Estimates for ideal, clean interfaces

We ran ML-predicted r²SCAN+rVV10 on SrHg(110) (Pm3̄m)/CoGe₂(111) (Cmce) and found that its work of separation (WoS) is 1.83 J/m². We ran ML-predicted r²SCAN+rVV10 on PtCoO₂(011̄2) (R3̄m)/HoTl(110) (Pm3̄m) and found that its work of separation (WoS) is 3.14 J/m².